Estimates for ideal, clean interfaces

compound; functional; remark; work per unit area to separate the interface into two free surfaces [J/m²]
orthorhombic PtGeSe(010) covered by cubic triiron aluminide (110); estimated r²SCAN+rVV10; this method failed a lab check: work of separation; 2.07